P1 Se1 Tm1 in P213, #198, P vacancy; ML-HSE06 (remark: further charges may be stable; 4f levels left out); trap level Et − Ev (+1/0) 0.73 eV
Hf5Ru8In5 in C2/m, (100) surface; ML-RPBE; adsorption energy of atomic sulfur at the GGA-RPBE level -0.37 eV
strontium gallium tantalate in I4/m, #87, 300 K; ML-r2SCAN; isotope-pure lattice thermal conductivity (LTC) 4.4 W/mK
lanthanum scandate in Pcca, #54; ML-r2SCAN; E_f -3.74 eV/atom
1T-TaSe2–1L Bi2Te3 interface; ML-r²SCAN+rVV10 with HSE06 band edges (remark: this method failed a lab check); Schottky barrier Φn -0.08 eV
Ag1 O2 Y1(10-12) surface in P63/mmc, #194; ML-r²SCAN+U+rVV10; IP 4.74 eV
SmMn2Zn2SbO9 in Pban, at 300 K; ML-r²SCAN+U; isotope-pure lattice thermal conductivity (LTC) 3.2 W/mK
C3 Fe1 N3 Sc4 Sr1 in Pmc21, #26; ML-r2SCAN; E_f -1.06 eV/atom